Properties predicted by machine learning for known or invented materials (not simulated directly).

We ran ML-r2SCAN with HSE06's shift on amorphous magnesium yttrium titanium oxide (Y/(Mg+Y+Ti) = 0.23, Ti/(Mg+Y+Ti) = 0.23) (remark: a learned potential made the glass; this method failed a lab check) and found that its predicted Tauc gap is 4.57 eV.
We ran ML-r2SCAN+rVV10 on a (100) slab of monoclinic Al2Ge2O7 (C2/c) and found that its ionization potential is 8.41 eV.